Estimated by a model fitted to DFT

- 3C-GaP, one C atom in place of a host P atom and an empty Ga lattice site on neighbouring sites: ML-predicted HSE06 (remark: shallow levels aren't counted) thermodynamic -1/-2 level above the valence band 0.92 eV
- wurtzite GaN (P63mc), zirconium replacing a gallium atom paired with a fluorine interstitial: surrogate HSE06 binding energy (Fermi level at the conduction band's bottom) 1.04 eV
- SiC (P63mc), Re_C-V_C pair in charge state -2, 4H: ML-predicted r2SCAN migration energy 3.73 eV
- α-Al2O3, Y_Al-H_i complex: ML-HSE06 (remark: shallow levels aren't counted) ε(+1/-1) above the valence band maximum 5.42 eV
- SiGe, ordered as zinc blende (the real alloy is random), Bi_Si-Ru_Si pair: ML-HSE06 binding energy (positive if they attract) (Bi_Si(+1) + Ru_Si(-1) → Bi_Si–Ru_Si(0)) 0.4 eV
- periclase (MgO), C on O's site next to a vacancy of Mg: ML-predicted HSE06 complex binding energy, C_O(-2) + v_Mg(-2) → C_O–v_Mg(-4) -1.42 eV
- wurtzite AlN (P63mc), complex of Mg at an Al site and an extra, interstitial Li atom: ML-predicted HSE06 neutral-state association energy 5.73 eV
- zinc-blende ZnSe (F-43m), nearest-neighbor pair of Y on the Zn site and Cl replacing a Se atom: ML-predicted HSE06 binding energy (positive if they attract) (Cl_Se(+1) + Y_Zn(+1) + 2 e⁻ → Cl_Se–Y_Zn(0)) 0.17 eV
- monoclinic ZrO2, complex of a S_O substitution and substitutional Sr on the Zr sublattice: surrogate HSE06 (remark: shallow levels aren't counted) ε(+2/0) above the valence band maximum 1.89 eV
- Y3Al5O12, As interstitial with charge +5, garnet: ML-estimated r2SCAN rate-limiting migration barrier 1.74 eV
- β-Si3N4, Al-on-Si substitution and the Al-on-Si substitution side by side: ML-HSE06 energy released by the reaction Al_Si(-1) + Al_Si(0) → Al_Si–Al_Si(-1) 0.24 eV
- polar orthorhombic HfO2 (Pca21), Mo-on-Hf substitution in the first coordination shell of substitutional C on the Hf site: ML-estimated HSE06 (remark: shallow levels aren't counted) 0/-2 ionization level above the VBM 4.22 eV
- anatase TiO2 (I41/amd), complex of Na at a site normally held by Ti and a single Nb atom replacing Ti at nearest-neighbour separation: ML-HSE06 neutral binding energy 2.68 eV
- ZrSiO4 (I41/amd), complex of Se at an O site and Se in place of one O atom: surrogate HSE06 binding energy of the pair in charge state 0 0.27 eV
- InGaZnO4 (P2/m), N-on-O substitution and a single Nb atom replacing Ga side by side, an ordered alloy: ML-predicted HSE06 (remark: shallow levels aren't counted) transition level above valence band (+2/+1) 0.71 eV
- 2H-WS2, extra, interstitial lithium atom beside rhenium substituting for tungsten: ML-HSE06 binding energy (positive if they attract) (Re_W(+1) + Li_i(+1) → Re_W–Li_i(+2)) -0.62 eV
- Hf0.5Zr0.5O2 in hafnia's polar orthorhombic form, with Hf and Zr in alternate (001) planes, Si on Zr's site next to interstitial Mn: estimated HSE06 neutral complex dissociation energy 1.13 eV
- zincite (ZnO), extra, interstitial manganese atom next to an extra, interstitial zinc atom: ML-predicted HSE06 binding energy with pair and constituents neutral 0.95 eV
- diamond, single B atom replacing C in the first coordination shell of the Mn_i defect: ML-HSE06 pair binding energy for a Fermi level at the valence band's top 2.88 eV
- bixbyite Y2O3, interstitial P [+5]: ML-predicted r2SCAN migration barrier 2.74 eV
- alpha-quartz SiO2 (P3221), Na at an interstitial site immediately neighbouring an extra N atom between lattice sites: ML-predicted HSE06 binding energy (positive if they attract) (between neutral defects) 5.21 eV
- Si2N2O (Cmc21), +2 state of the interstitial S atom, orthorhombic: surrogate r2SCAN migration barrier 0.97 eV
- rhombohedral LaAlO3 (R-3c), Mg_La substitution beside gallium in place of one aluminum atom: ML-estimated HSE06 binding energy (positive if they attract) (between neutral defects) 0.11 eV
- β-Ga2O3, Mo on Ga's site next to Ti on Ga's site: surrogate HSE06 binding energy (positive if they attract) (Mo_Ga(0) + Ti_Ga(+1) → Mo_Ga–Ti_Ga(+1)) 0.06 eV
- diamond-cubic Ge (Fd-3m), Zn substituting for Ge with a single S atom replacing Ge as its nearest neighbour: estimated HSE06 E_B (neutral) 2.47 eV
- zinc-blende GaAs (F-43m), Si-on-Ga substitution in the first coordination shell of one Cr atom in an interstitial position: ML-predicted HSE06 binding energy of the +1 complex 0.2 eV
- BN (F-43m), Nb on B's site next to Sn on B's site: ML-HSE06 charge-neutral pair binding energy 1.54 eV
- HfSiO4 (I41/amd), interstitial Ru diffusion, zircon-type, charge +3: ML-estimated r2SCAN migration energy 1.02 eV
- diamond cubic Si (Fd-3m), single Ni interstitial next to the Cu interstitial: ML-HSE06 (remark: shallow levels aren't counted) transition level for +1/0 relative to the VBM 0.97 eV
- cubic In2O3, As on In's site next to C on O's site: ML-predicted HSE06 (remark: shallow levels aren't counted) energy of the +8/+6 transition above the valence band top 0.35 eV
- C-type Sc2O3, nearest-neighbor pair of germanium substituting for scandium and beryllium in place of one scandium atom: surrogate HSE06 binding energy in the neutral charge state 4.17 eV
- fluorite CeO2, Be on Ce's site next to Be on Ce's site: ML-predicted HSE06 (remark: shallow levels aren't counted) -2/-4 thermodynamic level (from VBM) 1.78 eV